Machine-learning estimates, not calculations

ML-predicted HSE06 predicts that Li on Zr's site next to interstitial O in Hf0.5Zr0.5O2 in hafnia's polar orthorhombic form, with Hf and Zr in alternate (001) planes has a complex binding energy, Li_Zr(-3) + O_i(0) → Li_Zr–O_i(-3) of 0.8 eV.
surrogate HSE06 predicts that a nearest-neighbor pair of an extra, interstitial Cu atom and a Cr interstitial in cubic diamond (C) (remark: shallow levels aren't counted) has an energy of the 0/-1 transition below the conduction band bottom of 0.47 eV.
ML-estimated HSE06 gives the Ti_Si substitutional defect directly beside Se at a site normally held by O in orthorhombic Si2N2O (remark: shallow levels aren't counted) a transition level above valence band (+2/+1) of 0.62 eV.
estimated HSE06 gives O on Sb's site next to interstitial Na in zinc-blende GaSb (F-43m) (remark: shallow levels aren't counted) a thermodynamic +2/0 level above the valence band of 0.06 eV.